Surrogate-model predictions

- Fm-3m YSb(100) on Fm-3m NaI(110): estimated r2SCAN+rVV10 (remark: this method failed a lab check: work of separation) work of separation 0.34 J/m2
- Fm-3m ZrO2(111) on R-3 CrGeTe3(0001): estimated r2SCAN+rVV10 work of separation 0.29 J/m2
- CuAu (101)/PtCoO2 (11−20) (delafossite structure) interface: estimated r2SCAN+rVV10 (remark: this method has passed no lab check, and failed one on pairs that react) work of separation 1.95 J/m2
- Sr (111)/MoO3 (100) (molybdite structure) interface: estimated r2SCAN+rVV10 (remark: this method failed a lab check: a work of adhesion's change between two substrates) work of separation 4.33 J/m2
- FeSe2 (101) (Pnnm)/MgAl2O4 (100) (Fd-3m) interface: estimated r2SCAN+rVV10 work of separation 1.36 J/m2
- Nb3Au (100) (Pm-3n)/Ti5Si3 (10-10) (P63/mcm) interface: estimated r2SCAN+rVV10 work of separation 4.02 J/m2
- I-43d Cu15Si4(110) on Ia-3 AgSbF6(110): estimated r2SCAN+rVV10 (remark: this method failed a lab check: work of separation) work of separation 1.22 J/m2
- PtTe (0001) (R-3m)/W2C (111) (Pbcn) interface: estimated r2SCAN+rVV10 work of separation 1.99 J/m2
- Fm-3m Pd(110) on Fd-3m Bi2Sn2O7(110): estimated r2SCAN+rVV10 (remark: this method failed a lab check: work of separation) work of separation 0.98 J/m2
- CdTe (110) (F-43m)/RbCaF3 (110) (Pm-3m) interface: estimated r2SCAN+rVV10 work of separation 0.64 J/m2
- Pm-3m ScAl3(110) on P63/mmc Re(10-10): estimated r2SCAN+rVV10 work of separation 3.54 J/m2
- CaSe (100) (Fm-3m)/ZnTiO3 (10-14) (R-3) interface: estimated r2SCAN+rVV10 work of separation 0.77 J/m2
- Mo3Al2C (100) (P4132)/KCl (100) (Fm-3m) interface: estimated r2SCAN+rVV10 (remark: this method failed a lab check: work of separation) work of separation 0.54 J/m2
- Pm-3m ScPt3(100) on P63/mmc Zn(10-10): estimated r2SCAN+rVV10 work of separation 3.4 J/m2
- Mo2B (001) (I4/mcm)/Y2BiO2 (001) (I4/mmm) interface: estimated r2SCAN+rVV10 work of separation 3.3 J/m2
- BaNb4O6 (001) (P4/mmm)/Si (100) (Fd-3m) interface: estimated r2SCAN+rVV10 (remark: this method failed a lab check: work of separation) work of separation 1.38 J/m2